Rough figures, taken from calculations and perturbed at random

approximate HSE run on monoclinic HfO2 in P21/c, vacancy of Hf next to interstitial Li (remark: the host may rearrange around v_Hf–Li_i(+1)) finished: transition level below conduction band (+1/-1) = 4.3 eV
approximate HSE run on monoclinic ZrO2 in P21/c, F on O's site next to a vacancy of Zr (remark: the host may rearrange around F_O–v_Zr(0); F_O–v_Zr can rearrange into a lower defect) finished: transition level below conduction band (0/-3) = 3.7 eV